Surrogate-model predictions

| compound | space group | case | theory | remark | result |
|---|---|---|---|---|---|
| diamond cubic Si | Fd-3m | In on Si's site next to Zn on Si's site | estimated HSE06 hybrid DFT | shallow levels aren't counted | transition level above valence band (0/-1) 0.51 eV |
| monoclinic ZrO2 | P21/c | In on Zr's site next to N on O's site | surrogate HSE06 hybrid DFT | shallow levels aren't counted | transition level above valence band (+1/-2) 2.14 eV |
| α-aluminum oxide | R-3c | Hf_Al–Fe_Al pair | surrogate HSE06 hybrid DFT | shallow levels aren't counted | transition level above valence band (+1/0) 3.43 eV |
| alpha-quartz germania | - | Oᵢ–Feᵢ pair | estimated HSE06 hybrid DFT | shallow levels aren't counted | transition level above valence band (+2/+1) 1.62 eV |
| C | Fd-3m | Pd on C's site next to interstitial vanadium (V, which isn't a vacancy) | surrogate HSE06 hybrid DFT | shallow levels aren't counted | transition level above valence band (+1/0) 2.05 eV |
| monoclinic hafnia | - | Cuᵢ–Cᵢ pair | surrogate HSE06 hybrid DFT | shallow levels aren't counted | transition level above valence band (+3/+1) 2.68 eV |
| gallium nitride | - | W_Ga–Sc_Ga pair | surrogate HSE06 hybrid DFT | shallow levels aren't counted | transition level above valence band (+3/+2) 1.21 eV |
| IGZO | P2/m | Vac_Ga–Ca_In pair, ordered alloy structure | surrogate HSE06 hybrid DFT | shallow levels aren't counted | transition level above valence band (-3/-4) 2.14 eV |
| gallium phosphide | - | Clᵢ–N_P pair | surrogate HSE06 hybrid DFT | shallow levels aren't counted | transition level above valence band (0/-1) 1.25 eV |
| disilicon dinitride oxide | Cmc2₁ | Hᵢ–Cl_N pair | surrogate HSE06 hybrid DFT | shallow levels aren't counted | transition level above valence band (-1/-3) 6.38 eV |
| beta-Si3N4 | P63/m | As on N's site next to S on N's site | ML-estimated HSE06 hybrid DFT | shallow levels aren't counted | transition level above valence band (+1/-1) 4.34 eV |
| HZO | Pc | Cuᵢ–Ga_Zr pair, ordered alloy structure | ML-HSE06 hybrid DFT | shallow levels aren't counted | transition level above valence band (+1/0) 2.65 eV |
| beta-gallium(III) oxide | - | Zr_Ga–La_Ga pair | surrogate HSE06 hybrid DFT | shallow levels aren't counted | transition level above valence band (+2/+1) 0.32 eV |
| aluminum nitride | - | Na_Al–Mg_Al pair | ML-predicted HSE06 hybrid DFT | shallow levels aren't counted | transition level above valence band (+1/0) 0.35 eV |
| rutile titanium dioxide | P4₂/mnm | Be_Ti–Ag_Ti pair | ML-predicted HSE06 hybrid DFT | shallow levels aren't counted | transition level above valence band (-3/-5) 1.39 eV |
| 4H-silicon carbide | - | Ge_Si–Cu_C pair | estimated HSE06 hybrid DFT | shallow levels aren't counted | transition level above valence band (+1/0) 0.62 eV |
| zinc-blende GaAs | F-43m | Li on Ga's site next to P on As's site | estimated HSE06 hybrid DFT | shallow levels aren't counted | transition level above valence band (0/-1) 0.18 eV |
| zincblende SiGe | - | Cuᵢ–Crᵢ pair, ordered alloy structure | ML-predicted HSE06 hybrid DFT | shallow levels aren't counted | transition level above valence band (+2/+1) 0.32 eV |
| wurtzite beryllium oxide | - | Vac_O–Hf_Be pair | ML-HSE06 hybrid DFT | shallow levels aren't counted | transition level above valence band (-2/-3) 8.96 eV |
| cubic boron nitride | - | O_N–Nb_B pair | ML-HSE06 hybrid DFT | shallow levels aren't counted | transition level above valence band (+3/+2) 1.52 eV |
| magnesium oxide | - | Nᵢ–Liᵢ pair | ML-estimated HSE06 hybrid DFT | shallow levels aren't counted | transition level above valence band (+2/+1) 1.81 eV |
| bixbyite yttria | - | Liᵢ–Zr_Y pair | ML-estimated HSE06 hybrid DFT | shallow levels aren't counted | transition level above valence band (0/-1) 5.62 eV |
| tetragonal STO | - | Niᵢ–Vac_Sr pair | ML-estimated HSE06 hybrid DFT | shallow levels aren't counted | transition level above valence band (+2/0) 0.64 eV |
| germanium | - | Cu_Ge–Cr_Ge pair | surrogate HSE06 hybrid DFT | shallow levels aren't counted | transition level above valence band (0/-1) 0.08 eV |